Predictions of a model fitted to DFT (not simulated directly).

[ML-DFT (r2SCAN)] TiPdCuSn [F-43m]: reflectance at 450 nm = 43.0 %
[ML-DFT (r2SCAN)] Ba9Y7Mg7Al10 [Pmm2]: reflectance at 450 nm = 52.3 %
[ML-DFT (r2SCAN)] Mg6Al4Ag6Au [C2/m]: reflectance at 450 nm = 72.9 %
[ML-DFT (r2SCAN)] Ca3Al2Si4 [Cc]: reflectance at 450 nm = 50.0 %
[ML-DFT (r2SCAN)] Sc2Mo4Sn5 [Ibam]: reflectance at 450 nm = 50.9 %
[ML-DFT (r2SCAN)] Ba2CaGeO [P4/mmm]: reflectance at 450 nm = 36.9 %
[ML-DFT (r2SCAN)] ZrRu7 [R-3m]: reflectance at 450 nm = 68.1 %
[ML-DFT (r2SCAN)] Gd3Y6B4Mo2C3 [I4/mmm]: reflectance at 450 nm = 42.6 %
[ML-DFT (r2SCAN)] Sr2Al3SbIr4O18 [P4/nmm]: reflectance at 450 nm = 15.1 %
[ML-DFT (r2SCAN)] Nb2RhPt3 [P21212]: reflectance at 450 nm = 57.8 %
[ML-DFT (r2SCAN)] Hf11ScNb6Fe4 [F-43m]: reflectance at 450 nm = 55.6 %
[ML-r2SCAN+rVV10] La4SnTe2Se [P2/m]: reflectance at 450 nm = 28.0 %
[ML-DFT (r2SCAN)] Zr3Sc7NiIr3 [P-6]: reflectance at 450 nm = 47.5 %
[ML-DFT (r2SCAN)] Y4BaRhCu2 [R-3m]: reflectance at 450 nm = 40.5 %
[ML-DFT (r2SCAN)] HfZr8Al3 [R3m]: reflectance at 450 nm = 55.9 %
[ML-DFT (r2SCAN)] TcCrMnSi [F-43m]: reflectance at 450 nm = 58.1 %